crystal & symmetry & case & theory & remark & result \\
\hline
BaCaO2 & Pnma & - & ML-r²SCAN & - & electronic dielectric constant 3.79 \\
junction between Si and Al0.8125Ga0.1875As0.875P0.125, strained to Al0.9375Ga0.0625As (001) & - & - & ML-HSE06 + spin-orbit coupling & this method failed a lab check & Ev(Si) - Ev(Al0.8125Ga0.1875As0.875P0.125) 0.38 eV \\
cesium hexafluorohafnate (Cs2HfF6) & No. 225 & - & ML-HSE06 & - & electronic dielectric constant 2.05 \\
amorphous As0.12Sb0.13Te0.5Se0.25 & - & - & ML-r²SCAN+rVV10 & a learned potential made the glass & mass density 5.41 g/cm^3 \\
SrHfO3/NaNbO3 on SrTiO3(001) & - & - & an ML model of a dielectric-dependent hybrid + spin-orbit coupling & this method failed a lab check & Ec(NaNbO3) - Ec(SrHfO3) -2.69 eV \\
Mg2NiGa3 & No. 166 & - & ML-r²SCAN & - & modulus of rigidity (G) 45.5 GPa \\
InGa3Sn3 & R-3 & - & ML-PBEsol & - & ρ(300 K) 27.5 μΩ·cm \\
SiAsO3 & No. 20 & - & ML-r²SCAN+U & - & hole effective mass 2.64 m₀ \\
amorphous Si0.17As0.14Sb0.3Se0.34S0.05 & - & - & ML-r²SCAN+D3 & a learned potential made the glass & ΔE_form -0.14 eV/atom \\
Cu(111) bonded to BeO(10−10) & - & - & ML-r²SCAN+rVV10 & this method failed a lab check & ideal work of separation 0.66 J/m2 \\
Y5Pt2Sb & No. 140 & Pt_Y–Y_Pt double antisite, charge: 0 & ML-r²SCAN & - & formation energy of a pair of neighbouring anti-site defects 2.77 eV \\
monolayer GaSe on HfSiS & - & - & ML-r²SCAN+rVV10 with HSE06 band edges & this method failed a lab check & n-type Schottky barrier 1.40 eV \\